Properties predicted by machine learning for materials that may not exist:

LiRhS2 (P-3m1) / ML-r2SCAN shifted to the HSE06 gap / direct absorption onset at α = 10 μm⁻¹ 2.35 eV
La3InGe (Pm-3m) / ML-r2SCAN+rVV10 / ε_2 at 5 eV excluding the intraband (Drude) term 7.29